Machine-learning estimates, not calculations

Within ML-predicted r2SCAN+rVV10, the Ag (001)/MgF2 (101) interface (remark: this method failed a lab check: a work of adhesion's change between two substrates) is found to have a work of separation of 0.45 J/m².
the TaRu (111)/RuAl2 (111) interface was studied in ML-predicted r2SCAN+rVV10 (remark: this method failed a lab check: work of separation), where its work of separation equals 4.15 J/m².
Within ML-predicted r2SCAN+rVV10, the TiO2 (112) [I41/amd]/LaCrO3 (001) interface is found to have a work of separation of 1.51 J/m².
the YPt3 (100)/YIr2 (100) interface was studied in ML-predicted r2SCAN+rVV10, where its work of separation equals 4.35 J/m².
Within ML-predicted r2SCAN+rVV10, the RbSmSe2 (0001)/hexagonal CdS (0001)B interface is found to have a work of separation of 0.61 J/m².
Within ML-predicted r2SCAN+rVV10, Pm-3m FeRh(111) on P6/mmm YCu5(0001) is found to have a work of separation of 3.37 J/m².
Within ML-predicted r2SCAN+rVV10, the PdCoO2 (0001)/Sr4As2O (101) interface (remark: this method failed a lab check: work of separation) is found to have a work of separation of 2.54 J/m².
Within ML-predicted r2SCAN+rVV10, Pm-3m Cu3Au(111) on Pnma IrGe(101) is found to have a work of separation of 2.8 J/m².
the RbO (011)/ZnSnF6 (01-12) interface was studied in ML-predicted r2SCAN+rVV10, where its work of separation equals 0.61 J/m².
Within ML-predicted r2SCAN+rVV10, the PtCoO2 (11-20)/Zr (0001) interface is found to have a work of separation of 4.87 J/m².
the PtSi (101)/PtTe2 (0001) interface was studied in ML-predicted r2SCAN+rVV10, where its work of separation equals 1.12 J/m².
the PtAl (111)/Co2MnSi (111) interface was studied in ML-predicted r2SCAN+rVV10, where its work of separation equals 4.61 J/m².